Surrogate-model predictions

| Crystal | Method | Remark | W_sep [J m-2] |
|---|---|---|---|
| C2/m NbSb2(001) on I4/mmm Bi2O2Se(112) | ML-estimated r2SCAN+rVV10 | this method failed a lab check: work of separation | 1.73 |
| I-4 Zr3Te(100) on Pm-3m PrCd(110) | ML-estimated r2SCAN+rVV10 | - | 2.12 |
| NdCd(100) (Pm-3m) on top of Co2MnSi(211) (Fm-3m) | ML-estimated r2SCAN+rVV10 | - | 3.46 |
| Si3N4(0001) (P6_3/m) on top of SbI3(0001) (R-3) | ML-estimated r2SCAN+rVV10 | - | 0.78 |
| Im-3m Fe(110) on Pm-3m FeRh(110) | ML-estimated r2SCAN+rVV10 | - | 4.75 |
| Bi2SiO5(110) (Cmc2_1) on top of AlP(110) (F-43m) | ML-estimated r2SCAN+rVV10 | - | 1.93 |
| PtCoO2(0001) (R-3m) on top of Cu3TaSe4(110) (P-43m) | ML-estimated r2SCAN+rVV10 | this method failed a lab check: work of separation | 2.12 |
| MoO2(100) (P4_2/mnm) on top of NbTe2(20-1) (C2/m) | ML-estimated r2SCAN+rVV10 | - | 0.3 |
| Cmcm ScSi(001) on Pm-3m Ba3SnO(111) | ML-estimated r2SCAN+rVV10 | - | 1.46 |
| TmAu(110) (Pm-3m) on top of Nb3B4(101) (Immm) | ML-estimated r2SCAN+rVV10 | - | 3.2 |
| P63mc Ru7B3(10-10) on Pm-3m HfRu(110) | ML-estimated r2SCAN+rVV10 | - | 4.85 |
| LiAlGe(110) (F-43m) on top of SrS2(112) (I4/mcm) | ML-estimated r2SCAN+rVV10 | - | 1.11 |
| YN(100) (Fm-3m) on top of MgNb2O6(010) (Pbcn) | ML-estimated r2SCAN+rVV10 | - | 1.71 |
| Ni3Si(111) (Pm-3m) on top of FeNi(100) (P4/mmm) | ML-estimated r2SCAN+rVV10 | - | 3.96 |
| YH2(111) (Fm-3m) on top of ZrO2(110) (P2_1/c) | ML-estimated r2SCAN+rVV10 | this method failed a lab check: work of separation | 1.13 |
| Rh(110) (Fm-3m) on top of Al2O3(100) (C2/m) | ML-estimated r2SCAN+rVV10 | this method failed a lab check: work of separation | 0.98 |
| Pm-3m ScRh3(100) on I4/mmm PbF4(001) | ML-estimated r2SCAN+rVV10 | this method failed a lab check: work of separation | 6.38 |
| Pnma Ca2Si(100) on R-3m Ba3As2O8(0001) | ML-estimated r2SCAN+rVV10 | - | 0.94 |
| MoS2(0001) (R3m) on top of SrTiO3(100) (Pm-3m) | ML-estimated r2SCAN+rVV10 | - | 0.52 |
| I4/mmm Ca4As2O(101) on F-43m BP(110) | ML-estimated r2SCAN+rVV10 | - | 0.99 |
| Fe2B(211) (I4/mcm) on top of TiRe(100) (Pm-3m) | ML-estimated r2SCAN+rVV10 | - | 4.82 |
| Cmcm NbB(001) on Fmmm Rb2P3(001) | ML-estimated r2SCAN+rVV10 | this method failed a lab check: work of separation | 1.17 |
| Fm-3m Au(100) on Fmmm Rb2P3(111) | ML-estimated r2SCAN+rVV10 | this method failed a lab check: work of separation | 0.93 |
| P63/mmc Hf(10-10) on Im-3m Li(100) | ML-estimated r2SCAN+rVV10 | - | 1.74 |